Learned estimates of DFT results for possibly hypothetical materials (not first-principles results)

Within ML-r2SCAN+rVV10, Ca4 Ge1 S5 (I4) is found to have a mass-specific isochoric heat capacity at 298 K of 0.585 J/(g K).

Within ML-r2SCAN+U, Mo3 Na2 O14 Sr1 (P2_1/m) is found to have a mass-specific isochoric heat capacity at 298 K of 0.590 J/(g K).

Mn3 Ni1 O15 V1 W3 Zn1 (P2/c) was studied in ML-r2SCAN+U, where its mass-specific isochoric heat capacity at 298 K equals 0.400 J/(g K).

Within ML-r2SCAN meta-GGA, Be6 O8 Si1 (P-42m) is found to have a mass-specific isochoric heat capacity at 298 K of 0.923 J/(g K).

Within ML-r2SCAN+rVV10, O1 S1 Sn1 (P6_3mc) is found to have a mass-specific isochoric heat capacity at 298 K of 0.376 J/(g K).

O7 P2 Sn2 (P-1) was studied in ML-r2SCAN meta-GGA, where its mass-specific isochoric heat capacity at 298 K equals 0.455 J/(g K).

Nb1 O5 V1 (Pna2_1) was studied in ML-r2SCAN meta-GGA, where its mass-specific isochoric heat capacity at 298 K equals 0.574 J/(g K).

NaZnCl3 (Pnma) was studied in ML-r2SCAN meta-GGA, where its mass-specific isochoric heat capacity at 298 K equals 0.610 J/(g K).